Machine-learning estimates, not calculations

| formula | space group | case | theory | remark | result |
|---|---|---|---|---|---|
| monoclinic Ga2O3 | - | nearest-neighbour configuration of the Cu_Ga substitutional defect and substitutional Ca on the Ga site | surrogate HSE06 | shallow levels aren't counted | -2/-3 level relative to the VBM 3.32 eV |
| tetragonal SrTiO3 | I4/mcm | tantalum atom occupying a titanium site beside a Fe_Ti substitution | surrogate HSE06 | shallow levels aren't counted | E(+3/+2) − E_VBM 0.35 eV |
| 4H-SiC | - | S on Si's site next to Ti on Si's site | ML-predicted HSE06 | shallow levels aren't counted | thermodynamic charge transition level (0/-1) from the valence band 2.9 eV |
| wurtzite GaN | - | F_N-Cr_i pair | surrogate HSE06 | shallow levels aren't counted | +3/+2 charge-state transition energy above the VBM 1.26 eV |
| bixbyite In2O3 | - | Ge at a site normally held by In with C at an interstitial site as its nearest neighbour | estimated HSE06 | shallow levels aren't counted | transition level above valence band (+5/+3) 1.2 eV |
| zinc-blende InP | - | Se in place of one P atom beside Hf replacing an In atom | surrogate HSE06 | shallow levels aren't counted | position of the +2/0 level above the VBM 1.34 eV |
| polar orthorhombic HfO2 | - | substitutional W on the Hf site paired with the Mg_Hf substitutional defect at nearest-neighbour distance | ML-HSE06 | shallow levels aren't counted | ε(-5/-6) referenced to the valence band edge 5.69 eV |
| rhombohedral LaAlO3 | - | Ga at a La site paired with a Sr_Al substitution | ML-estimated HSE06 | shallow levels aren't counted | -1/-3 level relative to the VBM 4.83 eV |
| zinc-blende GaAs | F-43m | Ba occupying one Ga site paired with Zn on the Ga sublattice at nearest-neighbour distance | estimated HSE06 | shallow levels aren't counted | transition level above valence band (-1/-2) 0.7 eV |
| bulk 2H-WS2 | - | complex of Mg in place of one W atom and a Re_W substitution | ML-predicted HSE06 | shallow levels aren't counted | location of ε(0/-1) above the valence band edge 0.19 eV |
| ceria (CeO2) | Fm-3m | beryllium replacing a cerium atom paired with tungsten substituting for cerium | estimated HSE06 | shallow levels aren't counted | transition level above valence band (+3/+2) 0.62 eV |
| Si-I | - | interstitial Cr atom paired with one Ag atom in place of a host Si atom at nearest-neighbour distance | ML-predicted HSE06 | shallow levels aren't counted | +1/0 ionization level above the VBM 0.41 eV |
| wurtzite AlN | - | nearest-neighbour pair of the Ag-on-Al substitution and the Li-on-Al substitution | ML-HSE06 | shallow levels aren't counted | (0/-1) level measured from the valence band maximum 1.33 eV |
| HfZrO4 | Pc | F on O's site next to P on Zr's site, an ordered alloy | ML-HSE06 | shallow levels aren't counted | position of the +2/0 level above the VBM 4.19 eV |
| α-quartz SiO2 | - | Y_Si substitutional defect next to a vacancy on the Si sublattice | ML-HSE06 | shallow levels aren't counted | transition level above valence band (-3/-5) 6.34 eV |
| cubic BN | - | interstitial Co beside a F atom occupying a N site | ML-predicted HSE06 | shallow levels aren't counted | +2/+1 charge-state transition energy above the VBM 2.31 eV |
| alpha-Al2O3 | - | single Cu interstitial directly beside the F_i defect | ML-predicted HSE06 | shallow levels aren't counted | thermodynamic charge transition level (0/-2) from the valence band 7.54 eV |
| β-Si3N4 | - | Hf_Si-Y_Si complex | estimated HSE06 | shallow levels aren't counted | ε(+1/0) − E_V 0.31 eV |
| bixbyite Y2O3 | - | one La atom in place of a host Y atom as a nearest neighbour of the Li interstitial | estimated HSE06 | shallow levels aren't counted | transition level above valence band (0/-1) 5.39 eV |
| rock-salt MgO | - | O occupying one Mg site next to Al on the Mg sublattice | surrogate HSE06 | shallow levels aren't counted | ε(0/-1) referenced to the valence band edge 4.46 eV |
| CuAu-I ordered InGaAs2 | P-4m2 | nearest-neighbor pair of a H atom at an interstitial site and Ti on the Ga site, an ordered alloy | ML-HSE06 | shallow levels aren't counted | +2/0 ionization level above the VBM 0.47 eV |
| monoclinic ZrO2 | - | complex of Sr at a Zr site and Ta on the Zr site | estimated HSE06 | shallow levels aren't counted | ε(+2/+1) referenced to the valence band edge 0.43 eV |
| InGaZnO4 | P2/m | niobium substituting for indium paired with an oxygen atom at an interstitial site, an ordered alloy | ML-predicted HSE06 | shallow levels aren't counted | transition level above valence band (+2/0) 1.87 eV |
| alpha-quartz GeO2 | P3121 | In on the Ge sublattice and substitutional W on the Ge site on neighbouring sites | estimated HSE06 | shallow levels aren't counted | thermodynamic 0/-1 level above the valence band 4.26 eV |